Estimated by a model fitted to DFT

estimated DFT-r2SCAN gives interstitial tantalum (Ta_i) diffusion in orthorhombic disilicon dinitride oxide (net charge 0) a migration barrier of 0.98 eV.

surrogate DFT-r2SCAN predicts that interstitial selenium (Se_i) diffusion in bixbyite scandium(III) oxide (net charge +6) has a migration barrier of 2.54 eV.

ML-predicted DFT-HSE06 gives the complex formed by a vanadium interstitial defect and a substitutional tantalum impurity at the gallium site in beta-gallia [C2/m] (remark: shallow levels aren't counted) a transition level above valence band (+5/+4) of 1.46 eV.

ML-estimated DFT-HSE06 gives the manganese–calcium complex (Mn_Ti–Ca_Ti) in anatase titania [I41/amd] a binding energy (positive if they attract) (Fermi level at mid-gap) of 0.07 eV.

ML-DFT-HSE06 predicts that the titanium–sulfur complex (Ti_C–S_C) in diamond (carbon) has a binding energy (positive if they attract) (between neutral defects) of 1.26 eV.

surrogate DFT-HSE06 predicts that P on N's site next to Zn on Al's site in wurtzite AlN [P63mc] has a binding energy (positive if they attract) (P_N(+2) + Zn_Al(+1) → P_N–Zn_Al(+3)) of 2.72 eV.

estimated DFT-r2SCAN predicts that interstitial sulfur (S_i) diffusion in bulk 2H-tungsten diselenide (doubly positive) has a migration barrier of 1.09 eV.

estimated DFT-r2SCAN predicts that interstitial zinc (Zn_i) diffusion in monoclinic zirconium oxide (doubly positive) has a migration barrier of 2.16 eV.

ML-predicted DFT-HSE06 predicts that interstitial Co next to interstitial Cu in diamond cubic Si [Fd-3m] has a binding energy (positive if they attract) (Fermi level at mid-gap) of -0.17 eV.

ML-DFT-HSE06 predicts that the beryllium–gallium complex (Be_i–Ga_O) in zircon-type hafnium orthosilicate has a binding energy (positive if they attract) (Fermi level at mid-gap) of 2.23 eV.

ML-estimated DFT-r2SCAN predicts that interstitial strontium (Sr_i) diffusion in ordered crystalline IGZO (doubly positive) has a migration barrier of 1.32 eV.

ML-predicted DFT-HSE06 predicts that the nitrogen–vacancy complex (N_i–V_Ga) in gallium(III) nitride has a binding energy (positive if they attract) (v_Ga(-1) + N_i(+1) → v_Ga–N_i(0)) of 4.23 eV.

surrogate DFT-HSE06 gives the calcium–boron complex (Ca_Si–B_Si) in quartz (silicon dioxide) [P3221] (remark: shallow levels aren't counted) a transition level above valence band (+2/+1) of 0.13 eV.

ML-estimated DFT-HSE06 predicts that Zr on La's site next to interstitial Fe in hexagonal La2O3 [P-3m1] has a binding energy (positive if they attract) (Zr_La(+1) + Fe_i(+2) → Zr_La–Fe_i(+3)) of 0.34 eV.

estimated DFT-HSE06 gives the antimony–barium complex (Sb_Y–Ba_Y) in cubic yttrium(III) oxide (remark: shallow levels aren't counted) a transition level above valence band (+1/-1) of 3.45 eV.

ML-DFT-HSE06 gives the nitrogen–manganese complex (N_i–Mn_Si) in β-silicon nitride [P63/m] a binding energy (positive if they attract) (Mn_Si(-2) + N_i(-3) → Mn_Si–N_i(-5)) of -1.64 eV.